Machine-learning estimates:

ScVIr5SnB2 [Pmc21]
functional: ML-r2SCAN
formation energy: -0.60 eV per atom

single-layer MoSSe (Se side down) in contact with Cd (10-10)
functional: ML-r2SCAN+rVV10 with HSE06 band edges
remark: this method failed a lab check
electron barrier: 0.68 eV